A fitted model's guesses for materials that may not exist

With ML-r2SCAN with HSE06 band edges, we obtain for a TaPt3 contact on Si(100) (remark: this method failed a lab check) an electron Schottky barrier of 0.62 eV.
With ML-r2SCAN+rVV10, we obtain for Fm-3m KCl(100)/P63mc CdSe(11-20) (remark: this method failed a lab check) a work of separation (WoS) of 0.24 J/m2.
With ML-r2SCAN+rVV10, we obtain for LiYF4(112) covered by Bi(0001) (remark: this method failed a lab check) an interfacial cleavage energy of 0.20 J/m2.
Calculations on the junction between PbTiO3 and LaLu0.75In0.25O3, (001) orientation, at the in-plane lattice constant of LaScO3 with an ML model of a dielectric-dependent hybrid with spin–orbit coupling (remark: this method failed a lab check) yield a band offset VBM(PbTiO3) − VBM(LaIn0.25Lu0.75O3) of 0.71 eV.